Estimates from a network trained on simulations for materials that may not exist

With ML-r2SCAN, we obtain for a-SiO₂ covered by Cr₃Pd (remark: a learned potential made the glass) a W_sep (unrelaxed) of 0.81 J/m².
Calculations on a-HfO₂ covered by Fe₃Mo with ML-r2SCAN (remark: a learned potential made the glass) yield a W_sep (unrelaxed) of 2.52 J/m².
Calculations on a-Al₂O₃ covered by Cd₃Al, with 4.5 O/nm² at the interface with ML-r2SCAN (remark: a learned potential made the glass) yield a W_sep (unrelaxed) of 2.89 J/m².
Calculations on a-ZrO₂ covered by Si₃Ta with ML-r2SCAN (remark: a learned potential made the glass) yield a W_sep (unrelaxed) of 1.79 J/m².